Machine-learning estimates, not calculations

{"formula": "rutile SnO2", "case": "magnesium–vacancy defect pair (Mg_Sn–Vac_O)", "xc": "estimated hybrid DFT (HSE06)", "pair binding energy (neutral pair from neutral constituents, > 0 is attractive) [eV]": 5.06}
{"formula": "c-In2O3", "case": "calcium–tungsten defect pair (Ca_In–W_In)", "xc": "surrogate hybrid DFT (HSE06)", "pair binding energy ((Ca_In–W_In)²⁺ from Ca_In¹⁻ + W_In³⁺, > 0 is attractive) [eV]": 1.35}
{"formula": "ferroelectric orthorhombic HfO2", "case": "sodium–tantalum defect pair (Na_Hf–Ta_Hf)", "xc": "ML-hybrid DFT (HSE06)", "pair binding energy ((Na_Hf–Ta_Hf)⁶⁻ from Na_Hf³⁻ + Ta_Hf³⁻, > 0 is attractive) [eV]": -1.07}
{"formula": "GaN", "case": "vacancy–chromium defect pair (Vac_N–Cr_i)", "xc": "ML-predicted hybrid DFT (HSE06)", "pair binding energy (E_F at the VBM, > 0 is attractive) [eV]": -1.55}
{"formula": "corundum (Al2O3)", "case": "nitrogen–antimony defect pair (N_O–Sb_Al)", "xc": "surrogate hybrid DFT (HSE06)", "pair binding energy ((N_O–Sb_Al)³⁺ from N_O¹⁺ + Sb_Al²⁺, > 0 is attractive) [eV]": -0.37}
{"formula": "anatase (TiO2)", "case": "indium–magnesium defect pair (In_Ti–Mg_Ti)", "xc": "ML-estimated hybrid DFT (HSE06)", "pair binding energy (Fermi level at the host's own trapped hole's level, > 0 is attractive) [eV]": 0.3}
{"formula": "monoclinic ordered Hf0.5Zr0.5O2", "sg": "Pc, monoclinic", "case": "calcium–hydrogen defect pair (Ca_Hf–H_i), modeled as an ordered alloy", "xc": "surrogate hybrid DFT (HSE06)", "pair binding energy ((Ca_Hf–H_i)¹⁻ from Ca_Hf²⁻ + H_i¹⁺, > 0 is attractive) [eV]": 0.59}
{"formula": "MgO", "case": "phosphorus–strontium defect pair (P_Mg–Sr_Mg)", "xc": "estimated hybrid DFT (HSE06)", "pair binding energy ((P_Mg–Sr_Mg)³⁻ from P_Mg²⁻ + Sr_Mg⁰ + e⁻, > 0 is attractive) [eV]": 0.81}
{"formula": "wurtzite AlN", "sg": "P63mc", "case": "Hf on Al's site next to interstitial Mn", "xc": "surrogate hybrid DFT (HSE06)", "pair binding energy (neutral pair from neutral constituents, > 0 is attractive) [eV]": 1.05}
{"formula": "Si", "case": "silver-vacancy complex (Ag_Si–Vac_Si)", "xc": "ML-predicted hybrid DFT (HSE06)", "pair binding energy ((Ag_Si–Vac_Si)²⁻ from Ag_Si¹⁻ + Vac_Si¹⁻, > 0 is attractive) [eV]": 3.02}
{"formula": "β-Ga2O3", "sg": "C2/m, monoclinic", "case": "arsenic–chlorine defect pair (As_Ga–Cl_i)", "xc": "surrogate hybrid DFT (HSE06)", "pair binding energy (Fermi level at the host's own trapped hole's level, > 0 is attractive) [eV]": -0.69}
{"formula": "monoclinic ZrO2", "case": "barium–nitrogen defect pair (Ba_Zr–N_O)", "xc": "ML-predicted hybrid DFT (HSE06)", "pair binding energy (neutral pair from neutral constituents, > 0 is attractive) [eV]": 2.57}
{"formula": "CuAu-type In0.5Ga0.5As", "case": "barium–yttrium defect pair (Ba_In–Y_Ga), modeled as an ordered alloy", "xc": "surrogate hybrid DFT (HSE06)", "pair binding energy ((Ba_In–Y_Ga)¹⁺ from Ba_In¹⁺ + Y_Ga⁰, > 0 is attractive) [eV]": 0.02}
{"formula": "3C-SiC", "case": "manganese atom occupying a carbon lattice site adjacent to a sulfur atom occupying a carbon lattice site", "xc": "estimated hybrid DFT (HSE06)", "pair binding energy (neutral pair from neutral constituents, > 0 is attractive) [eV]": 0.32}
{"formula": "zinc-blende ZnS", "sg": "F-43m, cubic", "case": "lithium–selenium defect pair (Li_Zn–Se_S)", "xc": "ML-estimated hybrid DFT (HSE06)", "pair binding energy ((Li_Zn–Se_S)¹⁻ from Li_Zn¹⁻ + Se_S⁰, > 0 is attractive) [eV]": 0.11}
{"formula": "2H-WS2", "case": "tin–cobalt defect pair (Sn_W–Co_i)", "xc": "estimated hybrid DFT (HSE06)", "pair binding energy ((Sn_W–Co_i)¹⁻ from Sn_W²⁻ + Co_i¹⁺, > 0 is attractive) [eV]": 1.08}
{"formula": "zinc-blende Si0.5Ge0.5", "case": "oxygen–copper defect pair (O_Ge–Cu_i), modeled as an ordered alloy", "xc": "ML-hybrid DFT (HSE06)", "pair binding energy ((O_Ge–Cu_i)¹⁻ from O_Ge⁰ + Cu_i¹⁻, > 0 is attractive) [eV]": 1.76}
{"formula": "HfSiO4", "sg": "I41/amd", "case": "Be on Hf's site next to N on O's site", "xc": "ML-estimated hybrid DFT (HSE06)", "pair binding energy ((Be_Hf–N_O)²⁺ from Be_Hf⁰ + N_O²⁺, > 0 is attractive) [eV]": 4.72}
{"formula": "diamond-cubic Ge", "sg": "Fd-3m", "case": "Zn on Ge's site next to interstitial Cr", "xc": "surrogate hybrid DFT (HSE06)", "pair binding energy ((Zn_Ge–Cr_i)⁰ from Zn_Ge²⁻ + Cr_i²⁺, > 0 is attractive) [eV]": 1.47}
{"formula": "InP", "case": "niobium–tellurium defect pair (Nb_In–Te_P)", "xc": "ML-predicted hybrid DFT (HSE06)", "pair binding energy (neutral pair from neutral constituents, > 0 is attractive) [eV]": 0.35}
{"formula": "quartz (SiO2)", "sg": "P3221, trigonal", "case": "aluminum–calcium defect pair (Al_Si–Ca_Si)", "xc": "ML-hybrid DFT (HSE06)", "pair binding energy (E_F at midgap, > 0 is attractive) [eV]": -1.1}
{"formula": "monoclinic InGaZnO4", "sg": "P2/m, monoclinic", "case": "sulfur–zirconium defect pair (S_O–Zr_Zn), modeled as an ordered alloy", "xc": "ML-estimated hybrid DFT (HSE06)", "pair binding energy ((S_O–Zr_Zn)⁶⁺ from S_O⁴⁺ + Zr_Zn²⁺, > 0 is attractive) [eV]": -2.03}
{"formula": "cubic Y2O3", "sg": "Ia-3, cubic", "case": "hafnium–chlorine defect pair (Hf_Y–Cl_i)", "xc": "surrogate hybrid DFT (HSE06)", "pair binding energy ((Hf_Y–Cl_i)²⁻ from Hf_Y¹⁻ + Cl_i¹⁻, > 0 is attractive) [eV]": 0.24}
{"formula": "argutite (GeO2)", "case": "beryllium–germanium defect pair (Be_Ge–Ge_i)", "xc": "ML-estimated hybrid DFT (HSE06)", "pair binding energy ((Be_Ge–Ge_i)⁰ from Be_Ge²⁻ + Ge_i²⁺, > 0 is attractive) [eV]": 3.33}